Machine-learning estimates, not calculations

With ML-estimated HSE06 hybrid DFT, we obtain for Cu on Ge's site next to interstitial H in alpha-quartz GeO2 [P3121] a pairing energy for ($\mathrm{Cu_{Ge}}$-$\mathrm{H_{i}}$)$^{1-}$ from $\mathrm{Cu_{Ge}}^{2-}$ + $\mathrm{H_{i}}^{1+}$ (positive if bound) of 2.7 eV.
Calculations on the H interstitial paired with a P-on-Si substitution in α-quartz SiO$_{2}$ [P3$_{2}$21] with estimated HSE06 hybrid DFT yield a pairing energy for ($\mathrm{P_{Si}}$-$\mathrm{H_{i}}$)$^{0}$ from $\mathrm{P_{Si}}^{1+}$ + $\mathrm{H_{i}}^{1-}$ (positive if bound) of 2.45 eV.
With ML-predicted HSE06 hybrid DFT, we obtain for the Cr interstitial paired with the Cr interstitial in 2H-AlN a pairing energy for ($\mathrm{Cr_{i}}$-$\mathrm{Cr_{i}}$)$^{3+}$ from $\mathrm{Cr_{i}}^{1+}$ + $\mathrm{Cr_{i}}^{2+}$ (positive if bound) of -0.39 eV.
Calculations on a Ta-on-Sr substitution paired with a Si-on-O substitution in antiferrodistortive SrTiO$_{3}$ with ML-HSE06 hybrid DFT yield a pairing energy for ($\mathrm{Si_{O}}$-$\mathrm{Ta_{Sr}}$)$^{5+}$ from $\mathrm{Si_{O}}^{2+}$ + $\mathrm{Ta_{Sr}}^{3+}$ (positive if bound) of 0.71 eV.